Machine-learning estimates, not calculations

Compound  Theory  Remark  Result
hexagonal zirconium diboride (10$\bar{1}$1)/cubic LuNiSb (110) interface  surrogate r²SCAN+rVV10  this method failed a lab check: work of separation  work of separation (WoS) 2.51 J/m^2
Fm-3m Th(110) on I4/mmm Pt2Si(100)  surrogate r²SCAN+rVV10  -  work of separation (WoS) 3.89 J/m^2
MgCu2-type ScNi$_2$ (100)/cubic ruthenium aluminide (100) interface  surrogate r²SCAN+rVV10  -  work of separation (WoS) 4.85 J/m^2
tetragonal magnesium fluoride (100)/tetragonal terbium phosphate (100) interface  surrogate r²SCAN+rVV10  -  work of separation (WoS) 0.84 J/m^2
face-centered cubic aluminum (100)/orthorhombic platinum monogermanide (001) interface  surrogate r²SCAN+rVV10  -  work of separation (WoS) 2.27 J/m^2
rhombohedral molybdenum diboride (10$\bar{1}$1)/hexagonal cadmium selenide (11$\bar{2}$0) interface  surrogate r²SCAN+rVV10  this method failed a lab check: work of separation  work of separation (WoS) 1.68 J/m^2
film of magnesium (0001) on ruthenium monosilicide (110)  surrogate r²SCAN+rVV10  this method has passed no lab check, and failed one on pairs that react  interfacial cleavage energy 2.26 J/m^2
Fm-3m MgO(100) on I4/mmm Ba2SnO4(001)  surrogate r²SCAN+rVV10  -  work of separation (WoS) 0.79 J/m^2
tetragonal titanium aluminide (110)/orthorhombic copper germanide (100) interface  surrogate r²SCAN+rVV10  -  work of separation (WoS) 2.83 J/m^2
Pm-3m NiAl(110) on P-6m2 MoP(0001)  surrogate r²SCAN+rVV10  -  work of separation (WoS) 4.34 J/m^2
cubic cadmium telluride (111)B/trigonal magnesium antimonide (10$\bar{1}$1) interface  surrogate r²SCAN+rVV10  -  work of separation (WoS) 0.79 J/m^2
tetragonal Ta$_2$Ni (110)/cubic cadmium sulfide (100) interface  surrogate r²SCAN+rVV10  this method failed a lab check: work of separation  work of separation (WoS) 2.9 J/m^2
Pt3Sn(111) on Sr-ended SrVO3(001) (cubic perovskite structure)  surrogate r²SCAN+rVV10  this method has passed no lab check, and failed one on pairs that react  interfacial cleavage energy 1.26 J/m^2
cubic LaRh$_2$ (100)/C15 PrPt$_2$ (100) interface  surrogate r²SCAN+rVV10  -  work of separation (WoS) 4.19 J/m^2
hexagonal magnesium (10$\bar{1}$1)/monoclinic lanthanum oxyorthosilicate (10$\bar{1}$) interface  surrogate r²SCAN+rVV10  this method failed a lab check: work of separation  work of separation (WoS) 0.93 J/m^2
P63/mmc PtSb(10-11) on Pm-3m FeCo(110)  surrogate r²SCAN+rVV10  -  work of separation (WoS) 2.87 J/m^2
C49 zirconium disilicide (021)/hexagonal technetium (10$\bar{1}$1) interface  surrogate r²SCAN+rVV10  -  work of separation (WoS) 4.58 J/m^2
Pnma La2TiO5(100) on Pnma LaRhO3(100)  surrogate r²SCAN+rVV10  -  work of separation (WoS) 2.06 J/m^2
hexagonal ruthenium (0001)/cubic LiZn (100) interface  surrogate r²SCAN+rVV10  -  work of separation (WoS) 2.9 J/m^2
L12 VRh$_3$ (100)/orthorhombic K$_2$PtS$_2$ (011) interface  surrogate r²SCAN+rVV10  this method failed a lab check: work of separation  work of separation (WoS) 1.32 J/m^2
film of beryllium (0001) on osmium dioxide (101)  surrogate r²SCAN+rVV10  this method has passed no lab check, and failed one on pairs that react  interfacial cleavage energy 3.82 J/m^2
orthorhombic dinickel silicide (101)/tetragonal titanium aluminide (101) interface  surrogate r²SCAN+rVV10  -  work of separation (WoS) 3.91 J/m^2
tetragonal Zr$_3$Te (110)/3C-Ag (100) interface  surrogate r²SCAN+rVV10  -  work of separation (WoS) 2.7 J/m^2
columbite-type calcium metaniobate (010)/cubic strontium oxide (100) interface  surrogate r²SCAN+rVV10  -  work of separation (WoS) 1.25 J/m^2